Estimates, from a fitted model

# ML-estimated formation enthalpy per atom [eV/at.]; ML-estimated Debye temperature [K]; ML-estimated melting point T_m [kelvin]; ML-estimated volume modulus [GPa]; ML-estimated Vickers hardness H_V [GPa]
LiReS$_{4}$: -0.63, 230, 926, 26.6, 2.5
As$_{3}$Si$_{4}$: -0.11, 370, 1108, 54, 6.0
Te2Zn: -0.34, 210, 984, 47.3, 1.8
Pt$_{3}$Sb: -0.33, 210, 1454, 203, 2.7
Mn$_{2}$CClO$_{4}$: -1.77, 350, 1222, 63, 3.4
SiSe: -0.43, 240, 1113, 27.1, 2.4
Cu1.92O0.9S0.153Se0.027: -0.55, 230, 1334, 102, 2.0
Ga$_{2}$F$_{5}$: -2.83, 370, 905, 31.9, 3.9
P$_{3}$S$_{2}$: -0.20, 210, 569, 9.9, 1.3
Ta$_{3}$Pb: 0.02, 180, 1988, 164, 4.0